# Values estimated by a neural network for real and hypothetical materials

- H-doped W at 850 K: ML-r²SCAN Gibbs free energy of grain boundary segregation -1.37 eV
- W4C3O2 (space group R-3m), (11-20) surface: ML-r²SCAN E_surf 3.55 J/m²
- Cr2Ru3Si4 (space group Cmcm), (001) surface: ML-r²SCAN vacuum work function 4.43 eV
- amorphous Ge46Si23Te31: ML-r²SCAN (remark: a learned potential made the glass) DC dielectric constant 20.2
- Sc2GeSe5 (space group C2/c), N_Se: ML-r2SCAN+rVV10 with HSE06 band edges (remark: further charges may be stable) ε(-/0) − E_v 0.17 eV
- N-terminated diamond(001) contacted by IrSn: ML-r2SCAN with HSE06 band edges (remark: this method failed a lab check) n-type barrier height 3.41 eV
- Ta9Yb4S6O6 (space group P-43m): ML-r2SCAN+rVV10 (remark: without LO-TO splitting) ω_max(Γ) 624 cm^-1
- crystalline Nb3Ti gate electrode on a-Al2O3, with 7 interfacial O atoms per nm²: ML-r²SCAN (remark: a learned potential made the glass) work of adhesion W_ad for rigid separation 1.81 J/m²
- YInO3/LaAl0.5Y0.5O3 on KTaO3(001): an ML model of a dielectric-dependent hybrid + SOC (remark: this method failed a lab check) valence band offset of the first layer with respect to the second layer 0.18 eV
- CsFe2P4 (space group I4/mmm): ML-r²SCAN plasma energy 2.46 eV
- Cu17Ca7O24 (space group Pm): ML-HSE06, on the structure from r2SCAN high-frequency relative permittivity 4.82
- ordered Hg0.125Cd0.875Te (space group F-43m), (110) surface, from the bulk band edges: ML-r2SCAN+rVV10 VBM depth below vacuum 5.48 eV
- monoclinic perovskite BiScO3, Bi/Sc site exchange, charge: 0: ML-r²SCAN formation energy of a pair of neighbouring anti-site defects 1.95 eV
- Na2O(111)–Zn(0001) interface: ML-r2SCAN+rVV10 with HSE06 band edges n-type barrier height 1.70 eV
- SnV(PO4)2 (space group Pbcm): ML-r2SCAN+U hole effective mass m_p* 29.0 m_0
- ordered Sr0.25Ca0.75Pd2 (space group R3m): ML-r²SCAN estimated band gap 0.00 eV